Estimates for ideal, clean interfaces

Fd-3m YNi2(111) on I41/amd Mo2N(001) by surrogate r2SCAN+rVV10 -> interfacial work of separation 3 J/m2